# Approximate values from a learned model for known or invented materials

Calculations on hexagonal AlYNi [P-6m2] with ML-r²SCAN yield a Young's modulus of elasticity of 65 GPa. Calculations on rhombohedral NaLuS$_2$(10-14) covered by tetragonal Nb$_{21}$S$_8$(110) with ML-r²SCAN+rVV10 yield an interfacial dipole shift of 0.52 eV. With ML-r²SCAN+rVV10 and r²SCAN, we obtain for Ag2AsAlSe4 [I-4] a maximum energy harvesting figure of merit of 2.45 GPa. With ML-r²SCAN, we obtain for orthorhombic Ga$_4$In$_3$CuLa$_2$ [P222] a Debye temperature θ$_D$ of 251 K.